Every entry in this file is a machine-learned estimate of what the listed functional would return, not a calculated or measured result. Some random noise has been added.

Evaluating the neutral binding energy (referenced to the two isolated neutral defects, positive if pairing is favoured) for Li at an interstitial site in the first coordination shell of the Li_i defect in Al2O3 (C2/m) with ML-predicted HSE06 gives about 0.3 eV.
Based on ML-predicted HSE06, the binding energy for Ni at a site normally held by Ti directly beside substitutional Na on the Ti site in anatase TiO2 (remark: all defects neutral) is estimated at 0.1 eV.
This section concerns interstitial Hf as a nearest neighbour of interstitial Cr in InGaAs2 (P-4m2) (remark: all defects neutral), whose defect-defect binding energy in ML-predicted HSE06 is 1.6 eV.
Going by ML-predicted HSE06, the binding energy (cost of moving the two defects far apart, all species neutral) for Pd at a site normally held by Si with C on the N sublattice as its nearest neighbour in Si3N4 should be about 2.2 eV.
Modelling a complex of one Na atom in place of a host B atom and C at a site normally held by N at nearest-neighbour separation in cubic BN with ML-predicted HSE06, one finds that the pair binding strength (energy by which the neutral pair lies below its separate neutral constituents) is 0.5 eV.
What does ML-predicted HSE06 give for the defect-pair binding energy of the C_O substitutional defect with interstitial Sc as its nearest neighbour in CeO2 (Fm-3m) (remark: all defects neutral)? 2.1 eV.
